# A fitted model's guesses for possibly hypothetical materials (not first-principles results)

1. TiN (001) on a PbO (001) substrate: ML-r2SCAN+rVV10 (remark: this method failed a lab check) separation work 0.4 J/m2
2. Fe (110) on a Ti-terminated Ti2GaC (0001) substrate: ML-r2SCAN+rVV10 (remark: this method failed a lab check) separation work 4.9 J/m2
3. Os (0001) on a Mo-terminated Mo3Si (001) substrate: ML-r2SCAN+rVV10 (remark: this method failed a lab check) separation work 4.6 J/m2
4. Ni(001) on ZrO2-ended BaZrO3(001) (cubic perovskite structure): ML-r2SCAN+rVV10 (remark: this method failed a lab check) separation work 1.7 J/m2